Machine-learning estimates, not calculations

- Bi2Te2S(0001) deposited on YI3(0001): ML-r2SCAN+rVV10 W_sep 0.2 J/m^2
- Ba2ZnN2(101) deposited on Ge(111): ML-r2SCAN+rVV10 W_sep 0.7 J/m^2
- Pnnm CuSe2(010) on R-3 BaSnF6(10-10): ML-r2SCAN+rVV10 (remark: this method failed a lab check: work of separation) W_sep 0.2 J/m^2
- ZrS(001) deposited on Tc(10-11): ML-r2SCAN+rVV10 W_sep 2.9 J/m^2
- P-3m1 MgI2(01-11) on P42/mbc SeO2(100): ML-r2SCAN+rVV10 W_sep 0.3 J/m^2
- PtGe2(110) deposited on MgI2(0001): ML-r2SCAN+rVV10 (remark: this method failed a lab check: work of separation) W_sep 0.2 J/m^2
- AlTi4N3(0001) deposited on B6P(01-12): ML-r2SCAN+rVV10 (remark: this method failed a lab check: work of separation) W_sep 5.2 J/m^2
- AgCoO2(0001) deposited on cubic C(110): ML-r2SCAN+rVV10 W_sep 2.4 J/m^2
- As(0001) deposited on Pd2Si(0001): ML-r2SCAN+rVV10 W_sep 1.5 J/m^2
- YZn(110) deposited on BP(110): ML-r2SCAN+rVV10 (remark: this method failed a lab check: work of separation) W_sep 2.5 J/m^2
- Fe(100) deposited on InGaP2(100) [zincblende (110)]: ML-r2SCAN+rVV10 (remark: this method failed a lab check: work of separation) W_sep 2.8 J/m^2
- VN(110)/CuAu(101) interface: ML-r2SCAN+rVV10 (remark: this method has passed no lab check, and failed one on pairs that react) W_sep 2.3 J/m^2
- Cu3Al(021) deposited on AlInN2(010) [wurtzite (10-10)]: ML-r2SCAN+rVV10 (remark: this method failed a lab check: work of separation) W_sep 2.1 J/m^2
- BeO(10−10)/Na(110) interface: ML-r2SCAN+rVV10 (remark: this method failed a lab check: a work of adhesion's change between two substrates) W_sep 0.4 J/m^2
- TaRu(110) deposited on Nb3S4(11-20): ML-r2SCAN+rVV10 W_sep 2.4 J/m^2
- Cmcm Hf3AlN(001) on I-42m Zr3GeO8(101): ML-r2SCAN+rVV10 (remark: this method failed a lab check: work of separation) W_sep 2.7 J/m^2
- TiH2(112) deposited on K2O(110): ML-r2SCAN+rVV10 (remark: this method failed a lab check: work of separation) W_sep 2.1 J/m^2
- Fd-3m LuRh2(100) on I4/mmm Y2BiO2(001): ML-r2SCAN+rVV10 W_sep 3 J/m^2
- TaNi3(001) deposited on Cu2SiSe3(010): ML-r2SCAN+rVV10 (remark: this method failed a lab check: work of separation) W_sep 2.4 J/m^2
- Rb2Se(111) deposited on Ba3P2O8(0001): ML-r2SCAN+rVV10 W_sep 0.7 J/m^2
- MgB2(10-10) deposited on Ti3AlC(111): ML-r2SCAN+rVV10 W_sep 5.4 J/m^2
- MgCu2(100) deposited on Sr4As2O(001): ML-r2SCAN+rVV10 (remark: this method failed a lab check: work of separation) W_sep 1.9 J/m^2
- ZrRh3(100) deposited on PtS(101): ML-r2SCAN+rVV10 (remark: this method failed a lab check: work of separation) W_sep 3 J/m^2
- Pd2Ge(11-21) deposited on TiSb2(112): ML-r2SCAN+rVV10 W_sep 2 J/m^2